{"compound": "crystalline Ti3NbN4 on amorphous Al2O3 with 4.5 O/nm² between them", "method": "ML-r²SCAN", "remark": "a learned potential made the glass", "unrelaxed work of separation [J/m²]": 3.82}
{"compound": "a-SiO2/a-HfO2 (oxide layer: 75% Tl + 25% Sm)", "method": "ML-r²SCAN", "remark": "a learned potential made the glass; this method failed a lab check; the HfO2 is largely crystalline", "threshold shift [V]": -1.018}
{"compound": "Ir (iridium)", "space_group": "Fm-3m", "system": "isolated Sc solute atom", "method": "ML-r²SCAN", "heat of solution from its element [eV]": -2.41}
{"compound": "NiI2 (nickel iodide)", "space_group": "P21/m", "method": "ML-r2SCAN+rVV10", "estimated band gap [eV]": 0.85}
{"compound": "HoNb3O6", "space_group": "P6322", "method": "ML-HSE06", "electronic permittivity": 7.88}
{"compound": "ordered Hf0.5Ti0.5Pd3", "space_group": "P63/mmc", "method": "ML-r²SCAN", "estimated band gap [eV]": 0.00}
{"compound": "Si-terminated La2SiO5(010) (X1 oxyorthosilicate type) covered by Ag(001)", "method": "ML-r2SCAN+rVV10 with HSE06 band edges", "electron barrier [eV]": 2.30}
{"compound": "Si1−xGex (x = 0.0625)/Si1−xSnx (x = 0.0625) heterostructure, strained to Si0.75Ge0.25 (001)", "method": "ML-HSE06+SOC", "remark": "this method failed a lab check", "electron barrier from the first layer into the second [eV]": 0.08}